Task: estimate the ML-r²SCAN, quasi-harmonic to first order result for magnesium tin nitride in C2/m, no. 12.
Answer: r2SCAN-calculated average linear thermal expansivity at room temperature 8.9 10⁻⁶/K

Task: estimate the ML-DFT-r2SCAN result for SrSi(PO$_{4}$)$_{2}$ in C2/c, no. 15.
Answer: hole effective mass 2.85 mₑ

Q: What does ML-r²SCAN+U give for ScCrZn$_{2}$O$_{6}$ in P1, no. 1?
A: The effective mass of electrons is 3.3 mₑ.

Q: What does ML-PBE0 give for orthorhombic yttrium indate?
A: The optical dielectric constant is 4.01.

Task: estimate the ML-DFT-r2SCAN result for Pd$_{6}$AgBi$_{2}$ in P4$_{2}$/mnm, no. 136.
Answer: rigidity modulus 26.0 GPa

Q: What does ML-DFT-r2SCAN give for BaSn$_{2}$O$_{5}$ in I$\bar{4}$m2, no. 119?
A: The hole effective mass is 3.4 mₑ.

Task: estimate the ML-r²SCAN+U result for CuSi$_{2}$O$_{5}$ in C2/m, no. 12.
Answer: hole effective mass 11.8 mₑ

Task: estimate the ML-r²SCAN+rVV10 result for RbBr in P3m1 (remark: without LO-TO splitting).
Answer: highest phonon wavenumber at q = 0 (without LO–TO splitting) 115 1/cm

Q: What does ML-DFT-r2SCAN give for In(NH$_{3}$)F$_{3}$ in R3c, no. 161?
A: The E$_{form}$ is -1.61 eV atom⁻¹.

Q: What does ML-r²SCAN+rVV10 give for K(110) on SrO-ended SrTiO3(001) (cubic perovskite structure) (remark: this method failed a lab check)?
A: The work of separation (WoS) is 0.42 J/m2.

Task: estimate the ML-DFT-r2SCAN result for RhMgGa in Pnma.
Answer: rigidity modulus 38.4 GPa

Q: What does ML-r²SCAN+U+rVV10 give for the Y$_{4}$Cu$_{2}$MnFeO$_{10}$ (001) surface in Pm, no. 6?
A: The valence band maximum below the vacuum level is 5.15 eV.

Task: estimate the ML-r²SCAN+rVV10 result for Ru$_{2}$BeAu in R3m, no. 160.
Answer: bulk modulus B$_{0}$ 230 GPa

Q: What does ML-r²SCAN+rVV10 give for Na$_{2}$InRhCl$_{8}$ in P$\bar{1}$, no. 2?
A: The E$_{form}$ is -1.47 eV atom⁻¹.

Q: What does ML-r²SCAN+rVV10 with HSE06 band edges give for SnO$_{2}$(110) [P4$_{2}$/mnm]/Na$_{2}$Te(110) [Fm$\bar{3}$m]?
A: The valence-band edge of SnO$_{2}$ above that of Na$_{2}$Te is -2.16 eV.

Task: estimate the ML-r²SCAN+U result for Zn$_{5}$O$_{4}$ in P1, no. 1.
Answer: bulk modulus B$_{0}$ 113 GPa

Q: What does ML-r²SCAN+U+rVV10 and PBEsol+U give for iron trisulfide in C2/m, no. 12?
A: The static relative permittivity is 18.6.

Q: What does ML-DFT-r2SCAN give for the neutral zinc vacancy in Ni$_{15}$Zn$_{4}$Sn in P4/mmm, no. 123 (Zn-rich growth conditions)?
A: The defect formation energy is 2.16 eV.

Q: What does ML-DFT-r2SCAN give for Mg2IrC4 in Ibam?
A: The ħω_p is 2.81 eV.

Task: estimate the ML-r²SCAN+rVV10 result for CsYGeS$_{4}$ in P2$_{1}$/m, no. 11.
Answer: effective mass of electrons 0.98 mₑ

Q: What does ML-r²SCAN+rVV10 give for amorphous Zn$_{0.54}$W$_{0.21}$Ta$_{0.18}$Ga$_{0.07}$O$_{1.72}$ (remark: a learned potential made the glass)?
A: The mass density (ρ) is 6.34 g/cm^3.

Q: What does ML-DFT-r2SCAN give for FeCuTeS in P4/nmm?
A: The estimated bandgap is 0.00 eV.

Task: estimate the ML-DFT-r2SCAN result for NiGaSb2 in P-3m1.
Answer: estimated bandgap 0.00 eV

Q: What does ML-DFT-r2SCAN give for amorphous Co$_{0.5}$Zr$_{0.26}$B$_{0.24}$ (remark: a learned potential made the glass)?
A: The mass density (ρ) is 7.53 g/cm^3.

Task: estimate the ML-r²SCAN+rVV10 with HSE06 band edges result for an antimony atom occupying a germanium lattice site in BaAg$_{2}$GeSe$_{4}$ in I222, no. 23 (under the most favorable growth conditions for the defect) (remark: further charges may be stable).
Answer: formation energy for E$_{F}$ in the middle of the band gap 0.76 eV

Task: estimate the ML-DFT-HSE06 result for amorphous Ge37Se39Te24 (remark: a learned potential made the glass).
Answer: estimated electronic band gap ignoring tail states 1.63 eV

Task: estimate the ML-DFT-r2SCAN result for Y$_{3}$CoC$_{4}$ in Immm, no. 71.
Answer: bulk modulus B$_{0}$ 145 GPa

Q: What does ML-r²SCAN+rVV10 with HSE06 band edges give for I4/mmm Sm2O2Te(101) on P42/mnm TiO2(110) (remark: 4f levels left out)?
A: The valence-band edge of Sm$_{2}$O$_{2}$Te above that of TiO$_{2}$ is 3.03 eV.

Task: estimate the ML-DFT-r2SCAN result for NaCa$_{6}$GdF$_{16}$ in P$\bar{6}$m2, no. 187 (remark: without LO-TO splitting).
Answer: highest phonon wavenumber at q = 0 (without LO–TO splitting) 467 1/cm

Q: What does ML-HSE06 + SOC give for the InAlP (In fraction 0.5625)/Zn$_{0.6875}$Cd$_{0.3125}$S$_{0.125}$Se$_{0.875}$ heterojunction, pseudomorphic on GaAs(001) (remark: this method failed a lab check)?
A: The conduction-band edge of Zn$_{0.6875}$Cd$_{0.3125}$S$_{0.125}$Se$_{0.875}$ above that of In$_{0.5625}$Al$_{0.4375}$P is -0.44 eV.

Q: What does ML-DFT-HSE06 give for Ca3V3AgBiO12 in P-1?
A: The optical dielectric constant is 4.16.

Task: estimate the ML-DFT-r2SCAN result for CdScZr2N2 in P63/mmc.
Answer: bulk modulus B$_{0}$ 146 GPa